A machine-learned model estimated all of the following values to approximate the stated functional; they are not calculations or measurements. Some random noise has been added.

The surrogate HSE06 prediction for the pair dissociation energy (energy needed to split the neutral pair into isolated neutral defects) of MgO (Fm-3m) containing a single Pt interstitial and one N atom in place of a host O atom as nearest neighbours is 3.9 eV.
What does surrogate r2SCAN give for the interfacial dopant segregation energy of Ge on a host lattice site located at the Si(001)/ZrIr2 (relaxed from COD 1522490) boundary (remark: an idealized interface)? 0.1 eV.
For a monovacancy with three B substituted in its first shell in Ge after capturing the B_i defect, surrogate HSE06 gives the incremental binding energy (separate cluster and interstitial minus the combined complex, all neutral) as about 4.3 eV.
For reference, the surrogate HSE06 neutral binding energy (referenced to the two isolated neutral defects, positive if pairing is favoured) for a single Fe interstitial and the C interstitial side by side in C (Fd-3m) is about 5.3 eV.
For substitutional C on the Sn site with Ba on the Sn sublattice as its nearest neighbour in SnO2, we find the surrogate HSE06 pair dissociation energy (energy needed to split the neutral pair into isolated neutral defects) to be 2.21 eV.
